Estimates for ideal, clean interfaces

I41/amd Sn(100) on Fd-3m Si(110) was studied in ML-predicted r2SCAN+rVV10 (remark: this method failed a lab check: work of separation), where its work of separation equals 1.65 J/m².